Machine-learning estimates, not calculations

| compound | functional | remark | result |
|---|---|---|---|
| Be(0001)/CaWO4(001) | ML-estimated r2SCAN+rVV10 | this method failed a lab check: a work of adhesion's change between two substrates | interfacial cleavage energy 0.46 J/m² |
| Ba2ZnN2(001) with a Ge(110) overlayer | ML-estimated r2SCAN+rVV10 | - | work of separation (WoS) 0.99 J/m² |
| MgB2(10-11) with a TbZn(110) overlayer | ML-estimated r2SCAN+rVV10 | - | work of separation (WoS) 2.35 J/m² |
| AgCl(100) with an Ir3Ge7(100) overlayer | ML-estimated r2SCAN+rVV10 | this method failed a lab check: work of separation | work of separation (WoS) 1.01 J/m² |